The point defect Ca_i in MnCa2P2 (Ibam) was studied in ML-HSE06 hybrid DFT (remark: further charges may be stable), where its (+/0) thermodynamic transition level above the valence band edge equals 1.65 eV.
Within ML-HSE06 hybrid DFT, a vanadium substitutional on Co in Co4MgO7 (Pmn2_1) (remark: further charges may be stable) is found to have a (+/0) thermodynamic transition level above the valence band edge of 1.94 eV.
The point defect W_i in BWO (P2_1/c) was studied in ML-r2SCAN with HSE06 band edges (remark: further charges may be stable), where its (+/0) thermodynamic transition level above the valence band edge equals 3.31 eV.
The point defect W_Nb in NbCuO3 (C2/m) was studied in ML-r2SCAN with HSE06 band edges (remark: further charges may be stable), where its (+/0) thermodynamic transition level above the valence band edge equals 1.53 eV.
The point defect Cl_O in AsO5P (P4/n) was studied in ML-HSE06 hybrid DFT (remark: further charges may be stable), where its (+/0) thermodynamic transition level above the valence band edge equals 3.89 eV.
Within ML-r2SCAN with HSE06 band edges, interstitial Sr in Ra3SrCa8O12 (C2/c) (remark: further charges may be stable) is found to have a (+/0) thermodynamic transition level above the valence band edge of 4.24 eV.
Interstitial Se in Ac2H2SeS (P-3m1) was studied in ML-r2SCAN with HSE06 band edges (remark: further charges may be stable), where its (+/0) thermodynamic transition level above the valence band edge equals 0.93 eV.
Within ML-r2SCAN with HSE06 band edges, the point defect Fe_Mg in Cd3Mg8CaS12 (P1) (remark: further charges may be stable) is found to have a (+/0) thermodynamic transition level above the valence band edge of 1.51 eV.